Machine-learning estimates for possibly hypothetical materials

ML-r²SCAN predicts that RhAlHfTi (F$\bar{4}$3m) has a reflectance (550 nm) of 47.1 %.
ML-r²SCAN gives Mn2Nb6Al2Ga2Co5 (Cmmm) a density of 8.01 g/cm³.
ML-r²SCAN predicts that AgNa$_3$Ba$_4$ (P4/mmm) has a resistivity times mean free path along best axis of 26.5 ×10⁻¹⁶ Ω m².
ML-r²SCAN gives SiGe$_6$SbP$_4$Pt$_3$ (P$\bar{4}$) an isochoric specific heat at 298 K of 0.259 J/(g K).
ML-r²SCAN+rVV10 predicts that Sn$_2$TeS$_3$ (Pm) has a Poisson ratio of 0.249.
ML-r²SCAN predicts that Pt2NiIn (P4/mmm) has a lowest plasmon of 17.7 eV.
ML-r²SCAN gives NbSrAsO$_6$ (P312) a predicted least direct gap slope with log volume of -0.92 eV.
ML-r²SCAN+U gives Np$_2$Ba$_2$O$_7$ (P2$_1$/m) a predicted least direct gap of 1.52 eV.
ML-r²SCAN predicts that AuGa$_3$Mg$_2$Li$_2$Sr (Pnma) has a bulk over shear modulus of 1.54.
ML-r²SCAN+rVV10 with HSE06 band edges predicts that P21/c BaO2H2(10-1) on Pnma YCuS2(100) has a conduction offset (film less substrate) of 1.42 eV.
ML-r²SCAN+rVV10 predicts that the hexagonal zirconium diboride (11$\bar{2}$0)/cubic lithium chloride (100) interface has a shortest distance across of 2.43 Å.
ML-r²SCAN gives Zn$_2$ZrLa$_3$Ge$_2$ (P4/mmm) a wavelength (dip in reflectance) of 597 nm.
ML-r²SCAN predicts that VNa$_3$O$_4$ (C2/c) has a strongest infrared line's intensity of 878 km/mol.
ML-r²SCAN predicts that GaFe3B4 (Pmm2) has a width of hyperbolic range of 0.000 eV.
ML-r²SCAN predicts that Tm6ZnAs2 (P-62m) has a daylight through a 10 nm film of 31.9 %.
ML-r²SCAN shifted to the HSE06 gap with spin–orbit coupling predicts that MgPb$_3$Cl$_8$ (R$\bar{3}$m) has a refractive index at long wavelengths of 2.00.
ML-r²SCAN shifted to the HSE06 gap gives Ba3AlO4Cl (Pnma) an onset of direct absorption at 1 per μm of 5.97 eV.
ML-r²SCAN gives Li$_3$CuNi$_4$ (P4/mmm) a colour CIELAB (L*) of 81.3.
ML-r²SCAN+rVV10 shifted to the HSE06 gap predicts that H$_{33}$C$_7$N$_{26}$Cl$_3$O$_5$ (P1) has a Abbe number of 46.9.
ML-r²SCAN predicts that RhNaO$_2$ (R$\bar{3}$m) has a zero point energy of 66.2 meV/atom.
ML-r²SCAN gives TmCuMo2O8 (C2/c) (remark: 4f moments left out) a net magnetic moment of 0.000 μB/atom.
ML-r²SCAN+U shifted to the HSE06 gap predicts that Cs4K6V6Fe5As4O35 (C2/c) has a birefringence at long wavelengths of 0.039.
ML-r²SCAN predicts that PtCa$_6$O$_8$ (Fm$\bar{3}$m) has a volume of 14.2 Å³/atom.
ML-r²SCAN and HSE06 predicts that Cu$_2$CaSr$_2$BaO$_6$ (Cm) has a largest shear d of 4.1 pC/N.
ML-r²SCAN+rVV10 predicts that Ba$_9$PC$_2$N$_{12}$ (C2/m) has a width of hyperbolic range of 0.247 eV.
ML-r²SCAN predicts that AgSO4 (P-1) has an elastic constant (C66) of 16.2 GPa.
ML-r²SCAN+rVV10 predicts that Rb5Li3Be2Tl2Pd3Cl30 (P-1) has a volume of 25.5 Å³/atom.
ML-HSE06 predicts that P on Mg's site in MgSnP2 (P-4m2) (remark: further charges may be stable) has a transition level below conduction band (0/-1) of 0.23 eV.
ML-r²SCAN+rVV10 predicts that Fm-3m LaSe(100) on R-3m Bi2Te3(0001) has an interface dipole of -1.92 eV.
ML-r²SCAN gives BaBiNb$_2$O$_6$ (C2/c) an absorption of a small sphere in water (700 to 1350 nm) of 13.9 μm²/μm³.
ML-r²SCAN predicts that CuIr2Ga3 (Cmmm) has a permittivity at 633 nm (ε1) of -2.7.
ML-r²SCAN gives Ru$_5$NiV$_4$ (P4/mmm) a reflectance (450 nm) of 65.0 %.